Output of a DFT surrogate for materials that may not exist (not first-principles results):

ordered Sn0.25Ge0.75O2 (Immm, no. 71), N-on-O substitution / ML-r²SCAN with HSE06 band edges (remark: further charges may be stable) / charge-state transition level (0/-) referenced to the VBM: 2.26 eV